This document contains no calculations or measurements, only machine-learned estimates of what each named method would give. Some random noise has been added.

The surrogate HSE06 value of the E_b for neutral pair from neutral constituents (energy released on pairing) for a pair made of Cr in an interstitial position and Cr in an interstitial position (Cr_{i}–Cr_{i}) in 3C-SiC (F-43m) is 2.6 eV.
Result for Se incorporated on the O sublattice next to interstitial Mn in monoclinic HfO₂ (P2₁/c, monoclinic), surrogate HSE06 level, E_bind for neutral defects (energy released on pairing): -0.13 eV.
The pair binding energy for neutral pair from neutral constituents (isolated defects minus complex) that surrogate HSE06 assigns to the C_{As}-Se_{As} associate in CuAu-type In0.5Ga0.5As (ordered mixed crystal) is 1.0 eV.
Checked the surrogate HSE06 association energy (neutral defects, positive means attraction) for C on Sn's site next to Se on O's site in rutile SnO2 (P42/mnm) and got about 2.2 eV.
Applied to interstitial C next to interstitial Ni in 2H-MoS2 (P63/mmc), surrogate HSE06 gives the complex binding energy (neutral defects, > 0 is attractive) as 0.71 eV.
Density functional theory with surrogate HSE06 puts the E_b (energy cost of separating the pair) for neutral pair from neutral constituents for B on W's site next to H on S's site in 2H-WS2 (P63/mmc) at about 1.7 eV.
The surrogate HSE06 E<sub>b</sub> (positive = bound) for neutral defects for the S-Na pair (S<sub>i</sub>–Na<sub>i</sub>) in CuAu-I ordered InGaAs<sub>2</sub> (P-4m2, tetragonal, an ordered alloy) is 0.53 eV.
The surrogate HSE06 result for the pair dissociation energy (energy needed to split the neutral pair into isolated neutral defects) of the nearest-neighbour pair of the Br_S substitutional defect and the vanadium adatom in single-layer WS<sub>2</sub> is 3.4 eV.
Surrogate HSE06 predicts the binding energy E$_{b}$ (neutral pair from neutral constituents, energy released on pairing) for the Co–Cu complex (Co$_{\mathrm{i}}$–Cu$_{\mathrm{Sn}}$) in cassiterite (SnO$_{2}$) to be about 3.6 eV.
The binding energy (cost of moving the two defects far apart, all species neutral) that surrogate HSE06 assigns to a pair of adjacent defects in single-layer MoSe<sub>2</sub> comprising one vanadium atom adsorbed on the sheet and Ga occupying one Mo site is about 2.66 eV.
With surrogate HSE06, the binding energy of the complex for neutral pair from neutral constituents (isolated defects minus complex) for As on Se's site next to H on Se's site in zinc-blende ZnSe (F-43m) is 1.4 eV.
With surrogate HSE06, the binding energy for neutral pair from neutral constituents (energy cost of separating the pair) for the N<sub>O</sub>-Cl<sub>O</sub> associate in anatase titanium(IV) oxide is about 2.7 eV.
Property: binding energy (positive if they attract) (between neutral defects); system: a chlorine–fluorine defect pair (Cl_i–F_i) in 2H-tungsten disulphide (P63/mmc); surrogate HSE06 value: about 0.6 eV.
Estimated binding energy (positive if they attract) (between neutral defects) for the (Te_S + O_S) complex in 2H-WS2 (surrogate HSE06): 0.5 eV.
The value we adopt for the surrogate HSE06 E_bind for neutral defects (positive = bound) of Bi on Zr's site next to Fe on Zr's site in monoclinic ZrO2 (P21/c) is about 3.48 eV.
Entry for the molybdenum–zirconium complex (Mo_Ge–Zr_i) in rutile germania: surrogate HSE06 binding energy (positive if they attract) (between neutral defects) = 2.2 eV.
